A fitted model's guesses for known or invented materials (not calculations):

At the ML-DFT (r2SCAN) level, the (013) surface plane of NaOsO₃ (Pnma) shows a surface formation energy of 1.34 J m-2.
According to ML-r²SCAN+rVV10, La₀.₉₁Ba₀.₀₉Ox glass (remark: a learned potential made the glass) has a gravimetric density of 6.07 g/cm^3.
According to ML-DFT (r2SCAN), amorphous Cu55Y32Ta13 oxide (remark: a learned potential made the glass) has an εs of 17.5.
At the ML-DFT (r2SCAN) level, Ru₂Si on germanium (001) shows an interfacial energy γ of 0.80 J m-2.
According to ML-r²SCAN+rVV10, Ti₀.₈₁P₀.₁₃Al₀.₀₆Ox glass (remark: a learned potential made the glass) has a formation energy per atom of -3.17 eV per atom.
At the ML-r²SCAN+rVV10 level, Y₀.₉₄Zn₀.₀₆Ox glass (remark: a learned potential made the glass) shows a gravimetric density of 5.12 g/cm^3.
According to ML-DFT-PBEsol, Li2Rh3Al5 (R-3m) has a ΔEf of -0.78 eV per atom.
According to ML-DFT (r2SCAN), Na₂PtO₃ (C2/m) (temp. 300 K) has a lattice thermal conductivity without isotope scattering of 10.7 W/(m·K).
At the ML-r²SCAN+rVV10 with HSE06 band edges level, antimony (0001) on top of tin monoxide (001) (litharge structure) shows an n-type Schottky barrier height of -0.08 eV.
At the ML-r²SCAN+rVV10 level, Nb₂NiAl₃ (R-3m) shows a modulus of rigidity of 123 GPa.
At the ML-DFT (r2SCAN) level, a neutral Gd vacancy in Gd2GeO5 (P21/c) (Gd-rich) shows a defect formation energy of 13.46 eV.
At the ML-r²SCAN with HSE06 band edges level, the O_N defect in magnesium germanium nitride (Pna2₁) (at the allowed chemical potentials that minimize its formation energy) (remark: further charges may be stable) shows a formation energy with the Fermi level at midgap of 1.30 eV.